Estimates for ideal, clean interfaces

Sr(001) on BaO(001) (rock salt structure) by ML-estimated r2SCAN+rVV10 (remark: this method failed a lab check: a work of adhesion's change between two substrates) -> work of separation 0.57 J/m²
R-3m AgScO2(01-12) on F-43m InAs(110) by ML-estimated r2SCAN+rVV10 -> work of separation 0.55 J/m²
C2221 Y3TaO7(110) on I41/a CaZnF4(112) by ML-estimated r2SCAN+rVV10 -> work of separation 2.04 J/m²
cubic Pt(100)/cubic Ir<sub>2</sub>P(111) by ML-estimated r2SCAN+rVV10 -> work of separation 4.05 J/m²
Immm V3B4(001) on P63/mmc Ru(0001) by ML-estimated r2SCAN+rVV10 -> work of separation 5.23 J/m²
rhombohedral Ni<sub>3</sub>Se<sub>2</sub>(01-12)/tetragonal HfSiO<sub>4</sub>(100) by ML-estimated r2SCAN+rVV10 (remark: this method failed a lab check: work of separation) -> work of separation 0.49 J/m²
cubic Al(111)/cubic LuRh<sub>2</sub>(111) by ML-estimated r2SCAN+rVV10 -> work of separation 4.32 J/m²
Pnma Pt3Ge2(100) on Cmcm YSi(010) by ML-estimated r2SCAN+rVV10 -> work of separation 3.52 J/m²
hexagonal TaB<sub>2</sub>(10-11)/hexagonal WC(10-10) by ML-estimated r2SCAN+rVV10 -> work of separation 3.62 J/m²
cubic Ge(110)/monoclinic Sb<sub>2</sub>AsS<sub>2</sub>(20-1) by ML-estimated r2SCAN+rVV10 -> work of separation 0.62 J/m²
WO<sub>3</sub>(001) covered by Al<sub>3</sub>Sc(111) by ML-estimated r2SCAN+rVV10 (remark: this method failed a lab check: a work of adhesion's change between two substrates) -> work of separation 2.09 J/m²
hexagonal ZrNi<sub>3</sub>(10-10)/hexagonal Cd(10-10) by ML-estimated r2SCAN+rVV10 -> work of separation 2.81 J/m²
hexagonal Ti<sub>3</sub>SiC<sub>2</sub>(0001)/cubic CoAl(111) by ML-estimated r2SCAN+rVV10 -> work of separation 5.04 J/m²
cubic PtIn<sub>2</sub>(111)/rhombohedral RbHoS<sub>2</sub>(0001) by ML-estimated r2SCAN+rVV10 (remark: this method failed a lab check: work of separation) -> work of separation 0.33 J/m²
monoclinic InTaO<sub>4</sub>(010)/monoclinic TaON(100) by ML-estimated r2SCAN+rVV10 -> work of separation 2.04 J/m²
R-3m Bi4Se3(0001) on P-3m1 Ag2F(10-10) by ML-estimated r2SCAN+rVV10 -> work of separation 0.73 J/m²
tetragonal YSi<sub>2</sub>(001)/hexagonal WS<sub>2</sub>(0001) by ML-estimated r2SCAN+rVV10 (remark: this method failed a lab check: work of separation) -> work of separation 0.34 J/m²
Pnma Pd3B(001) on Pnnm FeP2(001) by ML-estimated r2SCAN+rVV10 (remark: this method failed a lab check: work of separation) -> work of separation 2.87 J/m²
tetragonal Cu<sub>2</sub>ZnGeSe<sub>4</sub>(001)/tetragonal BaTe<sub>3</sub>(001) by ML-estimated r2SCAN+rVV10 -> work of separation 0.38 J/m²
P-6m2 MoP(10-11) on Imma BaAg2(011) by ML-estimated r2SCAN+rVV10 -> work of separation 1.73 J/m²
P63/mmc Nb4AlC3(0001) on I-42d MgSiAs2(110) by ML-estimated r2SCAN+rVV10 (remark: this method failed a lab check: work of separation) -> work of separation 2.77 J/m²
rhombohedral Pt<sub>2</sub>Te<sub>3</sub>(0001)/trigonal SrMg<sub>2</sub>Sb<sub>2</sub>(0001) by ML-estimated r2SCAN+rVV10 (remark: this method failed a lab check: work of separation) -> work of separation 0.45 J/m²
I-42d MgSiAs2(110) on P-3m1 Sm2O2S(0001) by ML-estimated r2SCAN+rVV10 -> work of separation 0.94 J/m²
β-gallia-structured Al<sub>2</sub>O<sub>3</sub>(100) covered by Pd(001) by ML-estimated r2SCAN+rVV10 (remark: this method failed a lab check: a work of adhesion's change between two substrates) -> work of separation 0.82 J/m²
monoclinic NbTe<sub>2</sub>(10-1)/cubic TiRu(110) by ML-estimated r2SCAN+rVV10 -> work of separation 1.9 J/m²
orthorhombic Ru<sub>5</sub>Si<sub>3</sub>(010)/cubic VN(100) by ML-estimated r2SCAN+rVV10 -> work of separation 2.23 J/m²
tetragonal Cu<sub>2</sub>CdSnS<sub>4</sub>(001)/tetragonal CaGeN<sub>2</sub>(001) by ML-estimated r2SCAN+rVV10 -> work of separation 1.2 J/m²
orthorhombic MoP<sub>2</sub>(111)/cubic Ta(110) by ML-estimated r2SCAN+rVV10 -> work of separation 4.46 J/m²
V<sub>2</sub>C(111) covered by Hf(0001) by ML-estimated r2SCAN+rVV10 (remark: this method has passed no lab check, and failed one on pairs that react) -> work of separation 4.23 J/m²
hexagonal V<sub>2</sub>AlC(0001)/cubic TiRe(110) by ML-estimated r2SCAN+rVV10 -> work of separation 6.07 J/m²
cubic Rh(110)/hexagonal ZnO(11-20) by ML-estimated r2SCAN+rVV10 (remark: this method failed a lab check: work of separation) -> work of separation 1.92 J/m²
hexagonal MgMoN<sub>2</sub>(10-12)/tetragonal SrHBr(001) by ML-estimated r2SCAN+rVV10 -> work of separation 0.56 J/m²